Surrogate-model predictions for real and hypothetical materials (not calculations):

AlB2-type YSi2(10-11) deposited on β-Lu2Si2O7(110) | ML-r²SCAN+rVV10 (remark: this method failed a lab check) | ideal work of separation 0.79 J/m^2
cubic ZnSe(110) deposited on cubic RbAu(110) | ML-r²SCAN+rVV10 (remark: this method failed a lab check) | ideal work of separation 0.61 J/m^2
R-3m Bi2Te2Se(0001) on Fd-3m Si(111), fit 2 | ML-r²SCAN+rVV10 (remark: this method failed a lab check) | ideal work of separation 0.97 J/m^2
cubic BaSnO3(110) deposited on tetragonal InGaAs2(100) [zincblende (110)] | ML-r²SCAN+rVV10 (remark: this method failed a lab check) | ideal work of separation 1.39 J/m^2
cubic ZrN(100) deposited on tetragonal CuAl2(101) | ML-r²SCAN+rVV10 (remark: this method failed a lab check) | ideal work of separation 1.85 J/m^2
P63/mmc YCuO2(11-20) on P-4m2 InGaSb2(001) [zincblende (100)] | ML-r²SCAN+rVV10 (remark: this method failed a lab check) | ideal work of separation 0.92 J/m^2
Cmcm YGe(010) on Pmmn Cu3Sn(001) | ML-r²SCAN+rVV10 (remark: this method failed a lab check) | ideal work of separation 1.91 J/m^2
hexagonal AgCoO2(10-10) deposited on eulytite-type Bi4Ge3O12(110) | ML-r²SCAN+rVV10 (remark: this method failed a lab check) | ideal work of separation 0.81 J/m^2
orthorhombic Ba2ZnAs2(010) deposited on hexagonal SrTa4O11(11-20) | ML-r²SCAN+rVV10 (remark: this method failed a lab check) | ideal work of separation 1.19 J/m^2
hexagonal PdTe(10-10) deposited on orthorhombic ScAlN2(100) [wurtzite (11-20)] | ML-r²SCAN+rVV10 (remark: this method failed a lab check) | ideal work of separation 1.10 J/m^2
I41/amd YSi2(001) on Pm-3m ZrRu(110), fit 3 | ML-r²SCAN+rVV10 (remark: this method failed a lab check) | ideal work of separation 3.49 J/m^2
rhombohedral NaHF2(01-12) deposited on tetragonal CuAlS2(110) | ML-r²SCAN+rVV10 (remark: this method failed a lab check) | ideal work of separation 0.62 J/m^2
I4/mcm TiSb2(110) on Fm-3m CoSi2(111) | ML-r²SCAN+rVV10 (remark: this method failed a lab check) | ideal work of separation 2.08 J/m^2
pyrite-type RuTe2(110) deposited on tetragonal HfO2(101) | ML-r²SCAN+rVV10 (remark: this method failed a lab check) | ideal work of separation 0.66 J/m^2
Pnma PdSi(011) on Fm-3m Co(110) | ML-r²SCAN+rVV10 (remark: this method failed a lab check) | ideal work of separation 3.71 J/m^2
Pm-3m TmTl(110) on P43212 Cu2S(101) | ML-r²SCAN+rVV10 (remark: this method failed a lab check) | ideal work of separation 1.99 J/m^2